Machine-learning estimates, not calculations

AgLaOS(001) (P4/nmm) with a BaZnOS(010) (Cmcm) overlayer by ML-estimated r²SCAN+rVV10 -> separation work 0.59 J m⁻²
ZnGeN2(100) (Pna21) with a Cu(111) (Fm-3m) overlayer by ML-estimated r²SCAN+rVV10 (remark: this method failed a lab check: work of separation) -> separation work 2.16 J m⁻²
InGaO3(0001) (P63/mmc) with a ZrTe2(0001) (P-3m1) overlayer by ML-estimated r²SCAN+rVV10 (remark: this method failed a lab check: work of separation) -> separation work 0.27 J m⁻²
Hf(0001) on O-ended PtCoO2(01−11) (delafossite structure) by ML-estimated r²SCAN+rVV10 (remark: this method has passed no lab check, and failed one on pairs that react) -> ideal work of separation (W_sep) 5.38 J m⁻²
ScRh3(110) (Pm-3m) with a Ta5B6(010) (Cmmm) overlayer by ML-estimated r²SCAN+rVV10 -> separation work 5.68 J m⁻²
Ir(111) (Fm-3m) with an Ir3Si(001) (I4/mcm) overlayer by ML-estimated r²SCAN+rVV10 -> separation work 5.16 J m⁻²
YAlO3(100) (Pnma) with a ZrS3(001) (P21/m) overlayer by ML-estimated r²SCAN+rVV10 -> separation work 0.49 J m⁻²
AgI(110) (F-43m) with a GdScO3(001) (Pnma) overlayer by ML-estimated r²SCAN+rVV10 -> separation work 0.53 J m⁻²